Crystal; Space group; Case; Theory; Remark; Result
R-3m PtCoO2(0001) on P-4m2 CdZnTe2(100) [zincblende (110)], fit 4; -; -; ML-r²SCAN+rVV10 with HSE06 band edges; this method failed a lab check; electron barrier 0.50 eV
amorphous Sb28S13Se59; -; -; ML-r²SCAN+rVV10; a learned potential made the glass; density 4.78 g/cm³
amorphous Ag58Zn42 oxide; -; -; ML-r²SCAN+rVV10; a learned potential made the glass; formation energy -0.89 eV/atom
Rb2PdI2Cl2; Pmm2; -; ML-r²SCAN+rVV10; -; electron effective mass 0.76 m_e
Cs2Nb3O5Cl7; C2/c; -; ML-r²SCAN+rVV10; -; bulk modulus 29.6 GPa
Al0.375Ga0.625N/In0.1875Al0.375Ga0.4375N on ZnO(0001); -; -; ML-HSE06+SOC; this method failed a lab check; hole barrier from the first layer into the second -0.09 eV
SrPd3Sn2; P6/mmm; -; ML-DFT (r2SCAN); -; plasma frequency 4.92 eV
Rh with Cd in solid solution (600 K); -; -; ML-DFT (r2SCAN); -; free energy of segregation to grain boundaries -0.60 eV
film of Cu(001) on Mo2C(110); -; -; ML-r²SCAN+rVV10; this method failed a lab check; work of separation 3.47 J/m²
Ca3Mg2Al7; Cm; -; ML-DFT (r2SCAN); -; resistivity at 300 K 23.7 μΩ cm
Sr3In2PbSi; Imm2; -; ML-hybrid DFT (HSE06); -; estimated band gap 0.00 eV
AgAl3P2Te2; P-4m2; (112) surface, from the bulk band edges; ML-hybrid DFT (HSE06); -; ionization potential 5.21 eV